Bi12Ir15Sb5S16 in R3, (01-15) surface by an ML model of the study of adsorption in HSE06 (starting from r2SCAN's structures) => ΔE_ads(CO) at the HSE06 level -2.22 eV
Zn5SnAl in P4/mmm, (112) surface by ML-RPBE => ΔE_ads(OH) at the RPBE level -0.50 eV